Calculated results with some random noise added

approximate HSE06 predicts that Cl migration by the vacancy mechanism in Al2O3 [R-3c] (corundum, on O's site, paired with a vacancy of O, charge +3) has a 3D migration barrier of 1.89 eV. approximate r2SCAN gives Fe hopping between interstitial positions in Ge (charge state 0, unpaired electrons: 2) (remark: The search reached its limit of time before it had tried every likely hop, so a lower path is likelier than usual; By the program's test, r2SCAN's top is a crossing of two electronic states, and not a smooth saddle) a 3D migration barrier of 0.5 eV. approximate HSE06 gives Hf on Si's site next to interstitial Li in alpha-quartz SiO2 [P3221] an Eb for Fermi energy at the valence band edge (positive means attraction) of -0.13 eV. approximate HSE06 gives B on C's site next to B on C's site in 4H-SiC [P63mc] an Eb for B_C^0 + B_C^0 → (B_C–B_C)^0 (positive means attraction) of 0.97 eV.